Estimates, from a fitted model

For each compound: ML-estimated band gap [eV]; ML-estimated Young's modulus [gigapascals]; ML-estimated highest phonon frequency [meV]; ML-estimated thermal conductivity [W/mK]
TeAuCl6.5Br0.5: 2.19 13.5 48.5 0.72
sodium europium gallium arsenide (Na2.74Eu3.26GaAs4): 0.82 57 29.3 1.5
copper aluminum gallium telluride (CuAl0.09Ga0.91Te2): 1.35 65 33.8 4.7
NaSbGeS4: 2.27 29.0 51.1 1.0
praseodymium lutetium vanadium oxide (Pr0.8Lu0.2VO4): 3.34 117 110 5.4
potassium indium gallium telluride (K2InGaTe4): 1.65 28.8 27.1 0.8
Cu3N0.9Br0.1O0.396: 1.66 66 92.1 2.6
La3S4O16F: 7.31 79 153 2.3
BiCuOS0.29Se0.71: 0.85 84 55.1 0.80
calcium holmium oxide (CaHo2O4): 5.50 166 79.0 2.2
F: 6.13 8.9 137 2.3
ScPSSe3: 1.73 40.2 68.0 2.3
Fe4Ge3O12: 2.29 177 105 6.8
Al2Li2SiS6: 4.43 53 72.4 2.6
Ba2As0.83Bi1.17Se5: 1.10 50 28.8 0.47
zinc mercury selenide (Zn0.25Hg0.75Se): 0.40 46.4 25.9 1.0
K2SiAg4Te2Se3: 1.81 28.3 48.7 0.25
TiSe1.8S0.2O6 (P21/c): 3.40 64 126 1.6
Cs3Bi0.34Sb1.66Cl9: 2.85 18.6 38.5 0.33
Sr3Cr2Si3O12: 3.50 202 118 3.7
InGeAsSe: 0.81 46.8 33.9 4.5
GaAs0.94N0.06: 1.20 114 47.6 13
BeYAsO: 2.03 136 86.4 6.9
Mg4Sb4Si: 1.10 52 42.6 2.5